The (11-2) face of Au3Ca3Ga (C2/m) was studied in ML-RPBE, where its adsorption energy of CO by RPBE equals -0.52 eV.
NpSe2S (P21/m) was studied in ML-HSE06, where its predicted band gap equals 0.87 eV.
Within ML-r²SCAN, quasi-harmonic to first order, CaMg3O4 (Pmn21) is found to have a mean linear thermal expansion at 300 K by r2SCAN of 5.8 10⁻⁶/K.
BaMg5O6 (C2/m) was studied in ML-HSE06, where its predicted band gap equals 4.53 eV.
AgLiS3Si (C2) was studied in ML-r²SCAN+rVV10 (remark: without LO-TO splitting), where its top optical phonon equals 570 cm-1.
Within ML-r²SCAN+rVV10, Ga2O3-In2O3-ZnO-SnO2 glass (31.7 mol% ZnO, 19 mol% In2O3 and 9.5 mol% SnO2, balance Ga2O3) (remark: a learned potential made the glass) is found to have a density of 5.84 g/cm³.
Within ML-r²SCAN+rVV10, a neutral vacancy on the Si sublattice in S3Si (P21/m) (Si-rich conditions) is found to have a defect formation energy of 3.31 eV.
Within ML-r2SCAN, the (001) face of BaHfKN4Ta (P4/nmm) is found to have an ionization energy of 2.33 eV.
Pm-3m YZn(100)/Cmc21 SrBi2Ta2O9(110) was studied in ML-r²SCAN+rVV10 with HSE06 band edges (remark: this method failed a lab check), where its electron barrier equals 0.12 eV.
CsK2InCl4 (P2/m) was studied in ML-r²SCAN+rVV10, where its shear modulus equals 8.0 GPa.
Within ML-r2SCAN, the InSn/amorphous SiO2 interface (remark: a learned potential made the glass) is found to have a unrelaxed work of separation of 0.07 J/m².
The (21-31) face of Co3Mg2O8 (P63mc) (from the bulk band edges) was studied in ML-HSE06, where its ionization energy equals 7.75 eV.
GaPbSe7Y3 (P63) was studied in ML-r2SCAN, where its hole mass equals 0.87 m_e.
Within ML-r²SCAN with HSE06 band edges, an YPt2/Si(001) stack (remark: this method failed a lab check) is found to have an electron barrier of 0.49 eV.
The (001) face of Al8Ir5PbRhY (P4/mmm) was studied in ML-r2SCAN, where its surface energy equals 0.25 J/m2.
Within ML-r²SCAN+rVV10, the (0001) face of Ag6Cd3Cl16Sn2 (R-3m) (from the bulk band edges) is found to have an ionization energy of 6.44 eV.
Ge2S3 (R-3m) was studied in ML-PBEsol, where its bulk modulus equals 40.9 GPa.
Within ML-HSE06, the (120) face of CuLi2O4P (Pmn21) (from the bulk band edges) is found to have an ionization energy of 5.09 eV.
Sb vacancy migration in Al3GaSb4 (Pmn21) (ion charge: 2, path: the easiest) was studied in ML-HSE06 on a learned potential's paths, where its migration barrier equals 1.78 eV.
HfRh3 on GaN(0001) was studied in ML-r2SCAN, where its interface energy equals 1.37 J/m².
Within ML-r2SCAN, the crystalline WZrC2/amorphous Al2O3 interface (remark: a learned potential made the glass; this method failed a lab check) is found to have an effective work function of 3.86 eV.
Within ML-r²SCAN with HSE06's shift, amorphous Ga69Si21Ge10 oxide (remark: a learned potential made the glass; this method failed a lab check) is found to have a predicted Tauc gap of 3.91 eV.
A Cl-for-O substitution in GeO2 (Pbcn) was studied in ML-r²SCAN with HSE06 band edges (remark: further charges may be stable), where its transition level above valence band (0/-1) equals 4.14 eV.
Ta2O5-doped SiO2 glass (2.6 mol% Ta2O5) was studied in ML-r²SCAN+rVV10 (remark: a learned potential made the glass), where its formation energy equals -2.98 eV/atom.